Machine-learning estimates, not calculations

monoclinic TaSb2(20-1) with a cubic HfC(100) overlayer was studied in estimated r2SCAN+rVV10, where its interface separation energy equals 1.05 J/m2.
Within estimated r2SCAN+rVV10, monoclinic Cu6Sn5(001) with a tetragonal CoPt(100) overlayer is found to have an interface separation energy of 3.42 J/m2.
Within estimated r2SCAN+rVV10, cubic ScPtSb(110) with a tetragonal Ta2Ni(211) overlayer (remark: this method failed a lab check: work of separation) is found to have an interface separation energy of 3.07 J/m2.
cubic HoMg(100) with a hexagonal MoP(10-10) overlayer was studied in estimated r2SCAN+rVV10, where its interface separation energy equals 3.45 J/m2.
cubic NdCd(110) with a rhombohedral Ni3C(10-14) overlayer was studied in estimated r2SCAN+rVV10, where its interface separation energy equals 3.42 J/m2.
Within estimated r2SCAN+rVV10, Sn(100)/Li2O(110) (remark: this method failed a lab check: a work of adhesion's change between two substrates) is found to have a work of interfacial separation per unit area of 0.68 J/m2.
Within estimated r2SCAN+rVV10, Cmcm TaB(010) on I-42m NiSi3P4(100) (remark: this method failed a lab check: work of separation) is found to have an interface separation energy of 3.9 J/m2.
Al(001)/baddeleyite-structured HfO2(−111) was studied in estimated r2SCAN+rVV10 (remark: this method failed a lab check: a work of adhesion's change between two substrates), where its work of interfacial separation per unit area equals 1.19 J/m2.
tetragonal Gd2BiO2(001) with a cubic Pt(110) overlayer was studied in estimated r2SCAN+rVV10, where its interface separation energy equals 4.12 J/m2.
Within estimated r2SCAN+rVV10, tetragonal LaOBr(001) with a rhombohedral MoS2(0001) overlayer is found to have an interface separation energy of 0.24 J/m2.
Within estimated r2SCAN+rVV10, hexagonal BaAgSb(10-10) with an orthorhombic ScAlN2(110) [wurtzite (10-10)] overlayer is found to have an interface separation energy of 0.98 J/m2.
Within estimated r2SCAN+rVV10, TiSi2(010) (Cmcm) with an orthorhombic CoB(210) overlayer is found to have an interface separation energy of 3.97 J/m2.